Estimates for ideal, clean interfaces

ML-r²SCAN+rVV10 predicts that a hexagonal BaAg$_{5}$(11$\bar{2}$1)/tetragonal ZnGa$_{2}$S$_{4}$(100) junction (remark: this method failed a lab check: work of separation) has a work of separation of 0.98 J/m².
ML-r²SCAN+rVV10 predicts that a CrB-type TaB(001)/orthorhombic PtGe$_{2}$(010) junction has a work of separation of 3.15 J/m².
ML-r²SCAN+rVV10 predicts that a rhombohedral Ni$_{3}$Se$_{2}$(11$\bar{2}$0)/TiSi$_{2}$(001) [Fddd] junction has a work of separation of 3.79 J/m².
ML-r²SCAN+rVV10 gives Pnnm Pd2B(010) on Pnma CaZrO3(100) (remark: this method failed a lab check: work of separation) a work of separation of 1.26 J/m².
ML-r²SCAN+rVV10 predicts that the cuprite-structured Cu$_{2}$O(111)–Fe(110) interface (remark: this method failed a lab check: a work of adhesion's change between two substrates) has a work of separation of 2.68 J/m².
ML-r²SCAN+rVV10 predicts that a hexagonal NbSi$_{2}$(0001)/tetragonal InGaAs$_{2}$(001) [zincblende (100)] junction (remark: this method failed a lab check: work of separation) has a work of separation of 1.67 J/m².
ML-r²SCAN+rVV10 gives a rhombohedral Ti$_{8}$C$_{5}$(01$\bar{1}$2)/antifluorite Na$_{2}$Te(111) junction (remark: this method failed a lab check: work of separation) a work of separation of 0.59 J/m².
ML-r²SCAN+rVV10 gives Imm2 Cu2GeTe3(121) on I4/mcm Mo5Si3(101) a work of separation of 2.62 J/m².
ML-r²SCAN+rVV10 gives a tetragonal CoPt(100)/hexagonal Hf(0001) junction a work of separation of 5.76 J/m².
ML-r²SCAN+rVV10 gives a fluorite ThO$_{2}$(110)/cubic BAs(110) junction a work of separation of 0.6 J/m².
ML-r²SCAN+rVV10 predicts that a hexagonal MoSe$_{2}$(0001)/tetragonal BaMoO$_{4}$(101) junction has a work of separation of 0.3 J/m².
ML-r²SCAN+rVV10 predicts that Fm-3m ThN(100) on Pm-3m TiTc(110) has a work of separation of 2.56 J/m².
ML-r²SCAN+rVV10 predicts that a monoclinic Nb$_{2}$Se(001)/monoclinic Ta$_{6}$S(001) junction has a work of separation of 2.76 J/m².
ML-r²SCAN+rVV10 predicts that a cubic LuRh$_{2}$(100)/cubic ZrIr$_{3}$(100) junction has a work of separation of 4.39 J/m².
ML-r²SCAN+rVV10 gives the orthorhombic perovskite-structured CaTiO$_{3}$(100)–CoAl(110) interface (remark: this method failed a lab check: a work of adhesion's change between two substrates) a work of separation of 1.07 J/m².
ML-r²SCAN+rVV10 predicts that a hexagonal MnSb(10$\bar{1}$0)/tetragonal CuInS$_{2}$(101) junction (remark: this method failed a lab check: work of separation) has a work of separation of 1.01 J/m².
ML-r²SCAN+rVV10 gives a monoclinic TaSe$_{3}$(001)/cubic ScPt(110) junction a work of separation of 1.6 J/m².
ML-r²SCAN+rVV10 predicts that a cubic TiIr$_{3}$(111)/cubic ScPt$_{3}$(111) junction has a work of separation of 5.27 J/m².
ML-r²SCAN+rVV10 predicts that a hexagonal YCu$_{5}$(11$\bar{2}$1)/cubic V$_{3}$Ge(110) junction has a work of separation of 3.71 J/m².
ML-r²SCAN+rVV10 predicts that a B2 TiTc(100)/cubic ZnSe(100) junction (remark: this method failed a lab check: work of separation) has a work of separation of 2.08 J/m².
ML-r²SCAN+rVV10 predicts that a C15 YNi$_{2}$(111)/cubic LaPt$_{2}$(111) junction has a work of separation of 3.24 J/m².
ML-r²SCAN+rVV10 gives a CsCl-type NdZn(100)/γ′-Cu$_{3}$Al(100) junction a work of separation of 2.43 J/m².
ML-r²SCAN+rVV10 predicts that a bcc Nb(100)/tetragonal LaCuOSe(102) junction (remark: this method failed a lab check: work of separation) has a work of separation of 2.11 J/m².
ML-r²SCAN+rVV10 predicts that a cubic TbHg(100)/rhombohedral CuGaO$_{2}$(01$\bar{1}$2) junction (remark: this method failed a lab check: work of separation) has a work of separation of 2.52 J/m².
ML-r²SCAN+rVV10 predicts that a hexagonal Nb$_{2}$GaC(0001)/pyrite-type PdSb$_{2}$(100) junction has a work of separation of 3.06 J/m².
ML-r²SCAN+rVV10 gives a trigonal TiSe$_{2}$(0001)/InSe(0001) [P6$_{3}$/mmc] junction (remark: this method failed a lab check: work of separation) a work of separation of 0.27 J/m².
ML-r²SCAN+rVV10 predicts that P6/mmm TaB2(10-12) on P213 PdGa(100) has a work of separation of 2.83 J/m².
ML-r²SCAN+rVV10 predicts that a rhombohedral RbTbS$_{2}$(10$\bar{1}$4)/cubic CdTe(111)B junction has a work of separation of 0.52 J/m².
ML-r²SCAN+rVV10 gives I4/mcm Cr5B3(001) on P-3m1 CaI2(0001) (remark: this method failed a lab check: work of separation) a work of separation of 0.28 J/m².
ML-r²SCAN+rVV10 gives a cubic HfB$_{12}$(110)/rhombohedral IrF$_{3}$(01$\bar{1}$2) junction (remark: this method failed a lab check: work of separation) a work of separation of 2.61 J/m².
ML-r²SCAN+rVV10 gives an orthorhombic PtGe$_{2}$(101)/tetragonal LaOF(001) junction (remark: this method failed a lab check: work of separation) a work of separation of 0.74 J/m².
ML-r²SCAN+rVV10 predicts that a cubic Fe(110)/cubic SiC$_{2}$N$_{4}$(110) junction (remark: this method failed a lab check: work of separation) has a work of separation of 0.74 J/m².